According to ML-r²SCAN+U, Cu3 Mg5 O10 Pd2 (space group C2) has a predicted energy gap of 0.84 eV. At the ML-HSE06 level, ScAg2F5 (space group Pnma) shows a predicted energy gap of 3.84 eV. According to ML-r²SCAN+rVV10, Ge1 Hf1 Mo1 (space group Pnma) has a G-modulus of 101 GPa. According to ML-r²SCAN+rVV10 with HSE06 band edges, the Ni(111)/single-layer PtSe2 contact (remark: this method failed a lab check) has a Schottky barrier height for electrons of 1.12 eV. At the ML-r²SCAN+rVV10 with HSE06 band edges level, La on Ba's site in Ba3TiAs4 (space group Pnma) (in the growth that favours it most) (remark: further charges may be stable) shows a defect formation energy E^f for a mid-gap Fermi level of 0.19 eV. According to ML-r²SCAN+rVV10 with HSE06 band edges, F-43m GaAs(100) on P-3m1 SrMg2Sb2(0001) has a VBM of GaAs relative to SrMg2Sb2 of 0.18 eV. At the ML-r2SCAN level, a neutral O vacancy in CaSbAsO6 (space group P-31c) (O-rich) shows an E_form of 3.77 eV. According to ML-r²SCAN+rVV10 with HSE06 band edges, monolayer Bi2Te3 on Fe(110) (remark: this method failed a lab check) has a Schottky barrier height for electrons of -0.71 eV. According to ML-r2SCAN, Ag1 Mg2 Rh1 (space group Fm-3m) has a predicted energy gap of 0.00 eV. According to ML-HSE06, Rb2 Se13 Ti6 (space group C2/m) has a predicted energy gap of 0.73 eV. At the ML-r²SCAN+rVV10 with HSE06 band edges level, Fm-3m LaN(100) on R-3 MgTiO3(10-14) shows a VBM of LaN relative to MgTiO3 of 4.07 eV. According to ML-r²SCAN with HSE06's shift, a-Si31.3Ti4.7B3.1O29.2N31.7 (remark: a learned potential made the glass; this method failed a lab check) has a predicted E_Tauc of 3.53 eV. According to ML-r²SCAN+rVV10, a-Si12.4Hf11.4Sc7.3Zr3.5O65.5 (remark: a learned potential made the glass) has a formation energy relative to the pure elements of -3.44 eV atom⁻¹. At the ML-r²SCAN+rVV10 level, a-Si19.4Li12.8La9.1O58.8 (remark: a learned potential made the glass) shows a density of 3.62 g/cm^3. According to ML-RPBE, Ni1 O1 Ti1(210) (space group Pnma) has an adsorption energy of atomic hydrogen at the GGA-RPBE level of -0.53 eV. According to ML-r2SCAN, Li1 Pd1 Sr1(111) (space group P4/nmm) has an E_vac − EF of 2.62 eV.